{"compound": "orthorhombic MnZn2 intermetallic", "space_group": "Pnma, no. 62", "method": "ML-r2SCAN", "ħω of the lowest plasmon [eV]": 13.7}
{"compound": "Sr2Ag15Zn2", "space_group": "R-3m", "method": "ML-r2SCAN", "ħω of the lowest plasmon [eV]": 7.0}
{"compound": "SrCu3Al", "space_group": "P21/m", "method": "ML-r2SCAN", "ħω of the lowest plasmon [eV]": 11.5}
{"compound": "tetragonal BaRuZn2Al intermetallic", "space_group": "P4/mmm, no. 123", "method": "ML-r2SCAN", "ħω of the lowest plasmon [eV]": 11.8}
{"compound": "orthorhombic titanium zinc nickel germanide TiZn4Ni2Ge", "space_group": "Cmcm, no. 63", "method": "ML-r2SCAN", "ħω of the lowest plasmon [eV]": 15.2}
{"compound": "tetragonal Mg3SbTeO", "space_group": "I4mm, no. 107", "method": "ML-r2SCAN+rVV10", "ħω of the lowest plasmon [eV]": 7.4}
{"compound": "hexagonal ZrTiPd6 intermetallic", "space_group": "P63/mmc, no. 194", "method": "ML-r2SCAN", "ħω of the lowest plasmon [eV]": 9.0}
{"compound": "monoclinic scandium copper germanide Sc2Cu3Ge2", "space_group": "C2/m, no. 12", "method": "ML-r2SCAN", "ħω of the lowest plasmon [eV]": 15.3}
{"compound": "monoclinic nickel iridium telluride NiIrTe4", "space_group": "P2/m, no. 10", "method": "ML-r2SCAN+rVV10", "ħω of the lowest plasmon [eV]": 19.2}
{"compound": "orthorhombic erbium ruthenium germanide Er2Ru3Ge5", "space_group": "Ibam, no. 72", "method": "ML-r2SCAN", "ħω of the lowest plasmon [eV]": 18.8}
{"compound": "LaPdSi2", "space_group": "Pmmn", "method": "ML-r2SCAN", "ħω of the lowest plasmon [eV]": 14.6}
{"compound": "cubic YCu3 intermetallic", "space_group": "Pm-3m, no. 221", "method": "ML-r2SCAN", "ħω of the lowest plasmon [eV]": 12.8}
{"compound": "Mg5Si2Hf4", "space_group": "C2/m", "method": "ML-r2SCAN", "ħω of the lowest plasmon [eV]": 15.3}
{"compound": "monoclinic niobium vanadium nickel phosphide NbVNi4P6", "space_group": "Pm, no. 6", "method": "ML-r2SCAN", "ħω of the lowest plasmon [eV]": 21.8}
{"compound": "monoclinic Ta2Pd5Pt5 intermetallic", "space_group": "C2/m, no. 12", "method": "ML-r2SCAN", "ħω of the lowest plasmon [eV]": 19.8}
{"compound": "S3TiIr2", "space_group": "Fd-3m", "method": "ML-r2SCAN", "ħω of the lowest plasmon [eV]": 21.0}
{"compound": "orthorhombic Au4CuRh3 intermetallic", "space_group": "Pmm2, no. 25", "method": "ML-r2SCAN", "ħω of the lowest plasmon [eV]": 20.4}
{"compound": "tetragonal manganese tungsten carbide Mn3WC4", "space_group": "I4/mmm, no. 139", "method": "ML-r2SCAN", "ħω of the lowest plasmon [eV]": 18.6}
{"compound": "CaAgP2", "space_group": "R3m", "method": "ML-r2SCAN", "ħω of the lowest plasmon [eV]": 13.7}
{"compound": "CaMgAl", "space_group": "Imm2", "method": "ML-r2SCAN", "ħω of the lowest plasmon [eV]": 11.5}
{"compound": "Ag4GaSe5", "space_group": "P-4m2", "method": "ML-r2SCAN+rVV10", "ħω of the lowest plasmon [eV]": 6.4}
{"compound": "hexagonal SrRu2Ga3 intermetallic", "space_group": "P6/mmm, no. 191", "method": "ML-r2SCAN", "ħω of the lowest plasmon [eV]": 14.2}
{"compound": "cubic Na3In3Sn5 intermetallic", "space_group": "P-43m, no. 215", "method": "ML-r2SCAN+rVV10", "ħω of the lowest plasmon [eV]": 11.7}
{"compound": "orthorhombic La3Pd5 intermetallic", "space_group": "Cmcm, no. 63", "method": "ML-r2SCAN", "ħω of the lowest plasmon [eV]": 10.3}